Within ML-r²SCAN+rVV10 with HSE06 band edges, Co(0001) in contact with NaTaO₃(010) (orthorhombic perovskite structure) is found to have an n-SBH of 0.40 eV.
Within ML-r²SCAN, the Ta-Pd-Rh compound Ta₅Pd₆Rh₄ (C2, #5) is found to have a plasma energy ħω_p of 2.72 eV.
The (110) surface plane of yttrium indium oxide Y₃InO₆ (Cmc2₁, #36) was studied in ML-r²SCAN, where its E_surf equals 1.07 J/m^2.
Within ML-r²SCAN, Tl3La on amorphous SiO2 (remark: a learned potential made the glass) is found to have an unrelaxed work of separation of 0.77 J/m^2.
Within ML-r²SCAN, the calcium zinc sulfide Ca₃ZnS₄ (P-43m, #215) is found to have a bulk elastic modulus of 47.5 GPa.
Ta3SeI7 (P3m1) was studied in ML-HSE, where its electronic contribution to the dielectric constant equals 7.37.
Mo–Al metallic glass (60 at.% Mo and 40 at.% Al) was studied in ML-r²SCAN (remark: a learned potential made the glass), where its formation energy equals 0.03 eV/atom.
In₅ScSi₄W₃Y (Cm, #8) was studied in ML-r²SCAN, where its enthalpy of formation equals -0.23 eV/atom.